Approximate values from a learned model for real and hypothetical materials (not first-principles results)

InAlY [P6̄m2, #187]
functional: ML-r²SCAN
ωp: 4.42 eV

HfYB₁₇ [R3m, #160]
functional: ML-r²SCAN
ωp: 4.48 eV

Ti4MnAl3 [P4/mmm]
functional: ML-r²SCAN
ωp: 2.68 eV

InMg₃Zr [P2₁/m, #11]
functional: ML-r²SCAN
ωp: 3.11 eV